Rough figures, taken from calculations and perturbed at random

| formula | system | theory | remark | result |
|---|---|---|---|---|
| monoclinic HfO2 | first-neighbour pair formed by the La_Hf substitutional defect and S occupying one O site | approximate HSE06 | a level of La_Hf–S_O may be missing | binding energy (positive if they attract) (between neutral defects) 1.4 eV |
| θ-Al2O3 | nearest-neighbour configuration of the H interstitial and the V_Al defect | approximate HSE06 | - | binding energy (positive if they attract) (v_Al(-1) + H_i(+1) → v_Al–H_i(0)) 2.01 eV |
| wurtzite GaN | 1NN complex of Fe substituting for Ga with Ge occupying one Ga site | approximate HSE06 | - | binding energy of the +1 complex 0 eV |